# Machine-learning estimates for possibly hypothetical materials

crystal	symmetry	theory	elastic constant (C66) [GPa]
Ni4Zn3Ge	I-42d	ML-r2SCAN meta-GGA	47.3
Se$_5$AlGe	P4/mmm	ML-r2SCAN meta-GGA	17.8
Ca$_2$BiInS$_5$	Cmc2$_1$	ML-r²SCAN+rVV10	28.4
YPt$_5$Al$_2$	Immm	ML-r2SCAN meta-GGA	83.8
WZnB$_2$	Pnma	ML-r2SCAN meta-GGA	180.0
Ti$_2$ZrAl$_3$	F222	ML-r2SCAN meta-GGA	94.2
BaMn4Al11Ir2	P-1	ML-r2SCAN meta-GGA	68.0
Ba$_2$Fe$_3$Sn	Cm	ML-r2SCAN meta-GGA	18.4